compound & space group & theory & thin-film piezo coefficient e31f (max.) [C m⁻²] \\
\hline
BTl3C3O6 & R3m & ML-r²SCAN & 0.320 \\
SnSmCsS4 & P2_12_12_1 & ML-r2SCAN+rVV10 and r2SCAN & 0.047 \\
H3O5LiS & Pna2_1 & ML-r²SCAN & 0.191 \\
Ni6In9Mn2O22 & Cmc2_1 & ML-r2SCAN+U and HSE06 & 0.155 \\
Be3Mg4Si3O12S & P-43n & ML-r²SCAN & 0.212 \\
Ca6Si4Se7S7 & Cm & ML-r²SCAN & 0.52 \\
Nb7LiK3Fr3B2O24 & P-62m & ML-r²SCAN & 1.23 \\
GaScP2 & I-42d & ML-r²SCAN & 0.323 \\
DyAlP2 & P-4m2 & ML-r²SCAN & 0.60 \\
SnK2SrSeS3 & P1 & ML-r2SCAN+rVV10 and r2SCAN & 0.41 \\
Gd5Y3O12 & Pc & ML-r2SCAN and HSE06 & 0.059 \\
ZnAg2SiSe3O & Cm & ML-r2SCAN+rVV10 and r2SCAN & 0.42 \\
C4H6LiO5 & Pmn21 & ML-r2SCAN+rVV10 and HSE06 & 0.171 \\
HgMg2Se3 & Cc & ML-r2SCAN+rVV10 and r2SCAN & 0.309 \\
MgAg2SiSe3S & Cm & ML-r2SCAN+rVV10 and r2SCAN & 0.357 \\
ScIn3Cu2Se5S & P1 & ML-r²SCAN & 0.302 \\
PdMnTeO6 & P312 & ML-r2SCAN+U & 0.42 \\
MgCa12Sr4Te10Se7 & I4 & ML-r2SCAN+rVV10 and r2SCAN & 0.045 \\
Hf3Be3Zn4O12S & P-43n & ML-r²SCAN & 0.103 \\
Cd3ZnS4 & P-43m & ML-r2SCAN+rVV10 and r2SCAN & 0.315 \\
AlGaSe3 & Cc & ML-r2SCAN+rVV10 and r2SCAN & 0.170 \\
Cd3TeS2 & Fdd2 & ML-r2SCAN+rVV10 and r2SCAN & 0.267 \\
KVO5Si & P2_12_12_1 & ML-r2SCAN+U and HSE06 & 0.180 \\
Ga3InTe4 & P6_3mc & ML-r2SCAN+rVV10 and r2SCAN & 0.039 \\